Surrogate-model predictions

Formula, Symmetry, System, Theory, Remark, Result
zinc-blende SiGe, -, "Au on Si's site next to P on Ge's site, an ordered alloy", ML-estimated HSE06, -, "energy lowering upon pairing, Au_Si(-1) + P_Ge(+1) → Au_Si–P_Ge(0) 0.89 eV"
zinc-blende InP, -, vacancy left by a missing P atom next to one N atom in place of a host P atom, estimated HSE06, shallow levels aren't counted, ε(+3/+1) above the valence band maximum 0.28 eV
bixbyite Sc2O3, -, Te on O's site next to Ti on Sc's site, ML-estimated HSE06, -, association energy for Te_O(0) + Ti_Sc(+1) → Te_O–Ti_Sc(+1) 0.84 eV
monoclinic HfO2, -, Mo_Hf-Li_i complex, surrogate HSE06, -, charge-conserving binding energy for Mo_Hf(+2) + Li_i(+1) → Mo_Hf–Li_i(+3) -0.26 eV
orthorhombic YF3, -, Cd interstitial in charge state 0, estimated r2SCAN, -, long-range migration barrier 0.94 eV
α-quartz SiO2, P3221, Sc_Si-Sr_Si pair, ML-HSE06, shallow levels aren't counted, E(-1/-2) − E_VBM 3.7 eV
MgO, Fm-3m, "diffusing C interstitials carrying total charge +2, rock-salt", ML-predicted r2SCAN, -, diffusion barrier 2.23 eV
C, Fd-3m, "Bi_C + V_C complex in the +1 charge state, diamond-cubic", ML-estimated r2SCAN, -, diffusion barrier 11.42 eV
wurtzite ZnO, P63mc, S on the O site paired with a Na atom at an interstitial site, ML-estimated HSE06, -, neutral-state association energy 0.11 eV
rhombohedral LaAlO3, -, substitutional Ga on the La site adjacent to substitutional B on the La site, surrogate HSE06, shallow levels aren't counted, +1/0 charge-state transition energy above the VBM 0.57 eV
ZrO2, -, "+2 state of the interstitial Cd atom, monoclinic", ML-predicted r2SCAN, -, hopping barrier for long-range diffusion 2.38 eV
4H-SiC, -, interstitial Bi atoms in the +3 charge state, surrogate HSE06, -, activation energy for migration 3.3 eV
hafnon (HfSiO4), -, Cu_Hf-Na_Hf pair, ML-predicted HSE06, shallow levels aren't counted, "0/-1 level, VBM-referenced 0.82 eV"
quartz-type GeO2, -, first-neighbour pair formed by Se occupying one O site and Y occupying one Ge site, ML-predicted HSE06, shallow levels aren't counted, energy of the +2/+1 transition below the conduction band bottom 4.12 eV
bixbyite In2O3, -, complex of the Sn-on-In substitution and Fe on the In sublattice at nearest-neighbour separation, estimated HSE06, -, fixed-charge binding energy for Fe_In(0) + Sn_In(+1) → Fe_In–Sn_In(+1) 0.01 eV
"In0.5Ga0.5As, with In and Ga in alternate (001) planes (the real alloy is mostly random)", -, La_In-Ta_Ga complex, estimated HSE06, -, binding energy (positive if they attract) (La_In(0) + Ta_Ga(+1) → La_In–Ta_Ga(+1)) 0.08 eV